Estimates for ideal, clean interfaces

formula	theory	remark	result
orthorhombic YGe3 (010)/rhombohedral BaTiO3 (11-20)	estimated r2SCAN+rVV10	this method failed a lab check: work of separation	work of separation (WoS) 1.61 J m-2
CsCl-type TmTl (111)/cubic PtSn2 (110)	estimated r2SCAN+rVV10	-	work of separation (WoS) 2 J m-2
Cd (0001)/TaC (110)	estimated r2SCAN+rVV10	this method has passed no lab check, and failed one on pairs that react	interfacial cleavage energy 2.28 J m-2
R-3m NaYS2(10-14) on Cmc21 Rb2Se3(010)	estimated r2SCAN+rVV10	-	work of separation (WoS) 0.59 J m-2
cubic TmAu (110)/B2 YAg (110)	estimated r2SCAN+rVV10	-	work of separation (WoS) 2.32 J m-2
rhombohedral LiRhO2 (10-14)/tetragonal MgF2 (100)	estimated r2SCAN+rVV10	-	work of separation (WoS) 0.92 J m-2
P4/mmm MnPd(101) on I4/mcm Mo2B(001)	estimated r2SCAN+rVV10	-	work of separation (WoS) 4.04 J m-2
fcc Au (100)/cubic LaS (100)	estimated r2SCAN+rVV10	-	work of separation (WoS) 2.19 J m-2
L12 ScRh3 (111)/cubic Ir (111)	estimated r2SCAN+rVV10	-	work of separation (WoS) 5.33 J m-2
tetragonal MnIr (110)/rutile RuO2 (100)	estimated r2SCAN+rVV10	-	work of separation (WoS) 3.35 J m-2
rhombohedral B13C2 (01-15)/orthorhombic Y3Ge5 (001)	estimated r2SCAN+rVV10	-	work of separation (WoS) 2.66 J m-2
Fm-3m K2Pt(111) on R-3m Al4C3(0001)	estimated r2SCAN+rVV10	-	work of separation (WoS) 0.46 J m-2